{"compound": "rhombohedral RbTbSe2 (0001)/orthorhombic SiSe2 (110) interface", "method": "ML-r²SCAN+rVV10 with HSE06 band edges", "remark": "4f levels left out", "valence band offset Ev(RbTbSe2) − Ev(SiSe2) [eV]": 2.5}
{"compound": "BaCo2Al5", "space_group": "Immm", "system": "(121) face", "method": "ML-DFT-r2SCAN", "surface energy γ [J/m²]": 1.2}
{"compound": "Dy2Pd2Pb", "space_group": "P4/mbm", "system": "(210) face", "method": "ML-DFT-r2SCAN", "r2SCAN-calculated oxygen adsorption energy ΔE_O [eV]": -1.9}
{"compound": "1L ZrS2/Ni (100)", "method": "ML-r²SCAN+rVV10", "unrelaxed separation energy per unit area [J/m²]": 2.1}
{"compound": "C4H9NO3", "space_group": "P212121", "method": "ML-r²SCAN+rVV10", "hole effective mass [mₑ]": 9}
{"compound": "C13H9NO6", "space_group": "P-1", "method": "ML-r²SCAN+rVV10", "E_f [eV atom⁻¹]": -0.3}
{"compound": "Ca3SnSe2S2", "space_group": "Cmmm", "method": "ML-DFT-HSE06", "estimated bandgap energy [eV]": 1.5}
{"compound": "CaAg2S2", "space_group": "I41/amd", "method": "ML-r²SCAN and r²SCAN+rVV10", "electronic dielectric constant": 6.2}
{"compound": "AlAsP (P fraction 0.3125)/GaAsP (P fraction 0.5) heterojunction, (110) orientation, at the in-plane lattice constant of Ge", "method": "ML-HSE06 with spin–orbit coupling", "remark": "this method failed a lab check", "valence band offset Ev(AlAs0.6875P0.3125) − Ev(GaAs0.5P0.5) [eV]": -0.5}
{"compound": "Mg4Os4Ga", "space_group": "I4/mmm", "method": "ML-DFT-r2SCAN", "B0 [GPa]": 126}
{"compound": "Li (110)/TiO2-terminated cubic perovskite-type SrTiO3 (001) interface", "method": "ML-r²SCAN+rVV10 with HSE06 band edges", "n-type Schottky barrier height [eV]": -0.1}
{"compound": "CrTa2O6", "space_group": "C2/m", "method": "ML-r²SCAN+U", "remark": "without LO-TO splitting", "top zone-centre optical mode [cm-1]": 866}
{"compound": "Cmcm ScSi(010) on Pbcn CaNb2O6(010)", "method": "ML-r²SCAN+rVV10 with HSE06 band edges", "remark": "this method failed a lab check", "n-type Schottky barrier height [eV]": 0.7}
{"compound": "amorphous SiO2/HfO2 stack with an oxide layer whose cations are 75% lanthanum and 25% thallium", "method": "ML-DFT-r2SCAN", "remark": "a learned potential made the glass; this method failed a lab check; the HfO2 is largely crystalline", "ΔVth [V]": -0.79}
{"compound": "Ta3Nb5", "space_group": "P4/mmm", "method": "ML-DFT-r2SCAN", "plasma frequency ωp [eV]": 8.1}
{"compound": "tetragonal PbClF (001)/cubic CdTe (110) interface", "method": "ML-r²SCAN+rVV10 with HSE06 band edges", "valence band offset Ev(PbClF) − Ev(CdTe) [eV]": -2.5}
{"compound": "Sr2Ca2TiSiS8", "space_group": "Pbam", "method": "ML-r²SCAN+rVV10", "direction-averaged phonon thermal conductivity of the isotopically pure crystal at 300 K from the Boltzmann transport equation with r2SCAN [W/(m·K)]": 1.1}
{"compound": "Y2Ti7In22Sn3Rh28", "space_group": "P4/mmm", "method": "ML-r²SCAN+rVV10", "G-modulus [GPa]": 59}
{"compound": "K2ZrNi12Sb3Pd6", "space_group": "P4/nmm", "system": "(203) face", "method": "ML-DFT-r2SCAN", "E_vac − EF [eV]": 3.6}
{"compound": "Li on AlN(000-1)", "method": "ML-r²SCAN with HSE06 band edges", "remark": "this method failed a lab check", "n-type Schottky barrier height [eV]": 2.4}
{"compound": "amorphous As12Ge5Se56S27", "method": "ML-r²SCAN+D3", "remark": "a learned potential made the glass", "estimated band gap excluding tail states [eV]": 1.8}
{"compound": "tetragonal LiOH (001)/rhombohedral Bi2Se3 (0001) interface", "method": "ML-r²SCAN+rVV10 with HSE06 band edges", "valence band offset Ev(LiOH) − Ev(Bi2Se3) [eV]": -0.5}
{"compound": "YRh on 4H-SiC(0001)", "method": "ML-r²SCAN with HSE06 band edges", "remark": "this method failed a lab check", "n-type Schottky barrier height [eV]": 1.3}
{"compound": "glassy Ge-B-O-N (cation ratio Ge:B = 86:14, N/(N+O) = 0.73)", "method": "ML-DFT-r2SCAN", "remark": "a learned potential made the glass", "static dielectric constant ε0": 10}